# Learned estimates of DFT results (not first-principles results)

When a (110)-oriented Be$_2$F$_6$Mg surface (P4$_2$/mnm) is calculated with ML-r2SCAN, the E$_{vac}$ − E$_{VBM}$ is 9.64 eV.
We ran ML-r2SCAN on glassy Se$_{42}$S$_{41}$P$_{17}$ (remark: a learned potential made the glass) and found that its ε(0) is 7.18.
When glassy ZnO–In$_2$O$_3$–SiO$_2$ (59.3 mol% ZnO, 16.3 mol% In$_2$O$_3$, 24.4 mol% SiO$_2$) is calculated with ML-r2SCAN (remark: a learned potential made the glass), the ε(0) is 11.7.
We ran ML-HSE06 on Be$_4$Mg$_2$O$_3$Se$_3$ (Cmc2$_1$) and found that its estimated band gap is 4.38 eV.